Neural-network predictions (not simulated directly).

Within ML-r2SCAN+D3, amorphous Se$_{72}$Si$_{28}$ (remark: a learned potential made the glass) is found to have an estimated gap without tail states of 2.25 eV.

Within ML-HSE06, amorphous Si45Mg35Al20 oxide (remark: a learned potential made the glass) is found to have an estimated gap with tail states of 5.40 eV.

amorphous Si$_{66}$Se$_{34}$ was studied in ML-HSE06 (remark: a learned potential made the glass), where its estimated gap without tail states equals 2.15 eV.

Within ML-HSE06, amorphous Si79Y21 oxynitride with 6% N (remark: a learned potential made the glass) is found to have an estimated gap with tail states of 5.22 eV.

amorphous Sb60Ti25Mg15 oxide was studied in ML-HSE06 (remark: a learned potential made the glass), where its estimated gap with tail states equals 3.83 eV.

amorphous SiO$_2$-La$_2$O$_3$-Al$_2$O$_3$-TiO$_2$ (molar ratio 76:9.9:7:7) was studied in ML-r2SCAN (remark: a learned potential made the glass), where its estimated gap with tail states equals 3.65 eV.

Within ML-HSE06, amorphous As51Mg49 oxynitride with 7% N (remark: a learned potential made the glass) is found to have an estimated gap with tail states of 4.18 eV.

amorphous S$_{66}$Sb$_{22}$Ge$_{12}$ was studied in ML-HSE06 (remark: a learned potential made the glass), where its estimated gap without tail states equals 2.62 eV.

Within ML-r2SCAN, amorphous Ag53Si47 oxynitride with 12% N (remark: a learned potential made the glass) is found to have an estimated gap with tail states of 2.26 eV.

Within ML-r2SCAN, amorphous SiO$_2$-Y$_2$O$_3$-TiO$_2$-Ta$_2$O$_5$ (molar ratio 63.8:17.2:13.5:5.5) (remark: a learned potential made the glass) is found to have an estimated gap with tail states of 3.45 eV.

Within ML-HSE06, amorphous Te$_{74}$Se$_{12}$Ge$_8$Ga$_6$ (remark: a learned potential made the glass) is found to have an estimated gap without tail states of 1.28 eV.

Within ML-r2SCAN+D3, amorphous Ge8Sb8Te45Se39 (remark: a learned potential made the glass) is found to have an estimated gap without tail states of 1.10 eV.

amorphous Si$_{0.62}$Al$_{0.21}$Sc$_{0.17}$O$_{0.91}$N$_{0.6}$ was studied in ML-r2SCAN (remark: a learned potential made the glass), where its estimated gap with tail states equals 3.07 eV.

Within ML-r2SCAN, amorphous Si$_{0.85}$Y$_{0.15}$O$_{1.17}$N$_{0.5}$ (remark: a learned potential made the glass) is found to have an estimated gap with tail states of 3.64 eV.

amorphous Te$_{63}$Ge$_{19}$Se$_{13}$As$_5$ was studied in ML-HSE06 (remark: a learned potential made the glass), where its estimated gap without tail states equals 1.40 eV.

amorphous Ta44Si42Y14 oxynitride with 9% N was studied in ML-r2SCAN (remark: a learned potential made the glass), where its estimated gap with tail states equals 3.30 eV.

Within ML-HSE06, amorphous La75As25 oxide (remark: a learned potential made the glass) is found to have an estimated gap with tail states of 4.85 eV.

Within ML-HSE06, amorphous Zr$_{0.44}$Si$_{0.42}$Ta$_{0.14}$O$_{1.43}$N$_{0.43}$ (remark: a learned potential made the glass) is found to have an estimated gap with tail states of 3.77 eV.

Within ML-r2SCAN, amorphous Si70Ti30 oxynitride with 32% N (remark: a learned potential made the glass) is found to have an estimated gap with tail states of 1.98 eV.

Within ML-r2SCAN, amorphous Sb75Sr25 oxynitride with 24% N (remark: a learned potential made the glass) is found to have an estimated gap with tail states of 2.21 eV.

amorphous SiO$_2$-Ta$_2$O$_5$ (molar ratio 91.9:8.1) was studied in ML-HSE06 (remark: a learned potential made the glass), where its estimated gap with tail states equals 5.67 eV.

amorphous S$_{57}$Sb$_{20}$Se$_{14}$Ge$_9$ was studied in ML-r2SCAN+D3 (remark: a learned potential made the glass), where its estimated gap without tail states equals 1.79 eV.

amorphous Si$_{0.68}$Ta$_{0.32}$O$_{1.08}$N$_{0.72}$ was studied in ML-r2SCAN (remark: a learned potential made the glass), where its estimated gap with tail states equals 2.34 eV.

Within ML-r2SCAN+D3, amorphous Se$_{57}$As$_{27}$Ge$_{16}$ (remark: a learned potential made the glass) is found to have an estimated gap without tail states of 1.70 eV.

amorphous SiO$_2$-Al$_2$O$_3$-Y$_2$O$_3$ (molar ratio 82.4:9.4:8.2) was studied in ML-r2SCAN (remark: a learned potential made the glass), where its estimated gap with tail states equals 4.76 eV.

amorphous As27S16Si7Se50 was studied in ML-r2SCAN+D3 (remark: a learned potential made the glass), where its estimated gap without tail states equals 1.92 eV.

Within ML-r2SCAN, amorphous Al52Si32La16 oxide (remark: a learned potential made the glass) is found to have an estimated gap with tail states of 4.28 eV.

amorphous Rh62Si38 oxide was studied in ML-HSE06 (remark: a learned potential made the glass), where its estimated gap with tail states equals 4.04 eV.

Within ML-HSE06, amorphous Ge27Te42As31 (remark: a learned potential made the glass) is found to have an estimated gap without tail states of 1.37 eV.

amorphous Se$_{69}$Sb$_{31}$ was studied in ML-r2SCAN+D3 (remark: a learned potential made the glass), where its estimated gap without tail states equals 1.02 eV.

amorphous Al$_{0.48}$Si$_{0.39}$Sr$_{0.13}$O$_{1.44}$N$_{0.13}$ was studied in ML-HSE06 (remark: a learned potential made the glass), where its estimated gap with tail states equals 4.74 eV.

amorphous SiO$_2$-MgO-Ta$_2$O$_5$ (molar ratio 74.2:22.7:3.1) was studied in ML-r2SCAN (remark: a learned potential made the glass), where its estimated gap with tail states equals 4.17 eV.